crystal	symmetry	theory	remark	result
hexagonal Hf(10-10) on tetragonal K2HgO2(001)	-	ML-r²SCAN+rVV10	this method failed a lab check	separation work 3.32 J/m2
monoclinic Cd2Si2Ag4Pb4Se3S9(001) surface	P2_1, No. 4	ML-r²SCAN+rVV10	-	surface energy per unit area 0.44 J/m2
As in the Cu matrix (T = 650 K)	-	ML-r²SCAN	-	Gibbs energy of GB segregation -0.60 eV
orthorhombic Ca4Zn3In2Ag3Au4	Pmma, No. 51	ML-r²SCAN	-	Drude plasma energy ħΩ_p 4.24 eV